Estimates for ideal, clean interfaces

ML-estimated r²SCAN+rVV10 run on hexagonal MnSb(101̄0)/monoclinic BiScO₃(010) stack (remark: this method failed a lab check: work of separation) finished: work of separation W_sep = 1.21 J/m²
ML-estimated r²SCAN+rVV10 run on tetragonal IrO₂(100)/rhombohedral SrZrN₂(101̄4) stack (remark: this method failed a lab check: work of separation) finished: work of separation W_sep = 1.82 J/m²
ML-estimated r²SCAN+rVV10 run on cubic LaSn₃(111)/hexagonal WS₂(0001) stack (remark: this method failed a lab check: work of separation) finished: work of separation W_sep = 0.48 J/m²
ML-estimated r²SCAN+rVV10 run on Fm-3m HfC(100) on Fm-3m Pt(111) finished: work of separation W_sep = 3.69 J/m²
ML-estimated r²SCAN+rVV10 run on tetragonal Gd₂BiO₂(001)/tetragonal CuInTe₂(110) stack (remark: this method failed a lab check: work of separation) finished: work of separation W_sep = 1.79 J/m²
ML-estimated r²SCAN+rVV10 run on cubic CoAl(100)/hexagonal LaZn₅(0001) stack finished: work of separation W_sep = 4.65 J/m²
ML-estimated r²SCAN+rVV10 run on rhombohedral PtTe(0001)/hexagonal Hf₅Si₃(0001) stack finished: work of separation W_sep = 2.19 J/m²
ML-estimated r²SCAN+rVV10 run on hexagonal NiAs(101̄1)/trigonal Hf₂N₂S(011̄1) stack (remark: this method failed a lab check: work of separation) finished: work of separation W_sep = 1.32 J/m²
ML-estimated r²SCAN+rVV10 run on P3m1 CuScS2(11-20) on R-3m LaCuO2(01-12) finished: work of separation W_sep = 1.17 J/m²
ML-estimated r²SCAN+rVV10 run on Ce(001) on Ti-terminated Ti₂SnC(0001) (remark: this method has passed no lab check, and failed one on pairs that react) finished: work of separation W_sep = 2.84 J/m²
ML-estimated r²SCAN+rVV10 run on cubic MgPd(110)/orthorhombic AuSn₄(001) stack finished: work of separation W_sep = 1.7 J/m²
ML-estimated r²SCAN+rVV10 run on hexagonal Ni₃N(0001)/hexagonal NbSe₂(0001) stack finished: work of separation W_sep = 1.99 J/m²